Estimated by a model fitted to DFT

Task: estimate the estimated DFT-r2SCAN result for vacancy-mediated Mo diffusion on the Ti sublattice in rutile TiO₂ (2- charge state).
Answer: migration barrier 2.26 eV

Q: What does ML-DFT-r2SCAN give for Si migration by the interstitial mechanism in GaSb (F-43m) (zinc-blende, charge 0)?
A: The migration barrier is 0.65 eV.

Q: What does ML-DFT-r2SCAN give for Si interstitial migration in cuprite Cu₂O (neutral charge state)?
A: The migration barrier is 0.67 eV.

Task: estimate the ML-estimated DFT-r2SCAN result for Fe interstitial migration in rhombohedral YOF (3+ charge state).
Answer: migration barrier 2.19 eV